Output of a DFT surrogate for possibly hypothetical materials (not simulated directly).

[ML-r2SCAN+rVV10] cubic SrN2O6(110) deposited on trigonal SrMg2As2(10-11) (remark: this method failed a lab check): interface separation energy = 0.41 J/m^2
[ML-r2SCAN+rVV10] cubic RuAl(110) deposited on rhombohedral RbYS2(10-14) (remark: this method failed a lab check): interface separation energy = 1.24 J/m^2
[ML-r2SCAN+rVV10] tetragonal BaTiO3(110) deposited on orthorhombic BaTiO3(100) (remark: this method failed a lab check): interface separation energy = 1.78 J/m^2
[ML-r2SCAN+rVV10] Im-3m Na(110) on Pa-3 CuS2(100) (remark: this method failed a lab check): interface separation energy = 1.67 J/m^2
[ML-r2SCAN+rVV10] cubic ZrRu(100) deposited on tetragonal Cu2HgSiTe4(103) (remark: this method failed a lab check): interface separation energy = 2.85 J/m^2
[ML-r2SCAN+rVV10] orthorhombic InGaN2(100) [wurtzite (11-20)] deposited on orthorhombic YCuS2(101) (remark: this method failed a lab check): interface separation energy = 1.20 J/m^2
[ML-r2SCAN+rVV10] fcc Al(110) deposited on rhombohedral BaNiF6(11-20) (remark: this method failed a lab check): interface separation energy = 3.71 J/m^2
[ML-r2SCAN+rVV10] C2/m Zn2V2O7(021) on P42/mnm SnO2(110) (remark: this method failed a lab check): interface separation energy = 1.34 J/m^2
[ML-r2SCAN+rVV10] cubic CoGa(110) deposited on cubic ZrRu(111) (remark: this method failed a lab check): interface separation energy = 3.68 J/m^2
[ML-r2SCAN+rVV10] R-3m NaYS2(0001) on R-3m LiCoO2(10-14) (remark: this method failed a lab check): interface separation energy = 0.50 J/m^2
[ML-r2SCAN+rVV10] monoclinic Hf2Te(100) deposited on rhombohedral BaTiO3(11-20) (remark: this method failed a lab check): interface separation energy = 1.63 J/m^2
[ML-r2SCAN+rVV10] cubic BaZrO3(100) deposited on cuprite Cu2O(110) (remark: this method failed a lab check): interface separation energy = 1.84 J/m^2